Properties predicted by machine learning for materials that may not exist.

Compound  Symmetry  Method  Optical reflectivity at photon energies below Eg
NaNd3GeS7  No. 173  ML-r2SCAN and HSE06  0.18